## In0.375Al0.5Ga0.125As0.1875P0.8125/InAlP (In content 12.5%) heterojunction on a (001) GaAs substrate
ML-HSE06 with spin–orbit coupling results
remark: this method failed a lab check
conduction band offset of the second layer with respect to the first layer: -0.35 eV

## InGaAs (In content 75%)/Zn0.125Mg0.875S0.125Se0.875 heterojunction on a (001) AlSb substrate
ML-HSE06 with spin–orbit coupling results
remark: this method failed a lab check
conduction band offset of the second layer with respect to the first layer: 1.26 eV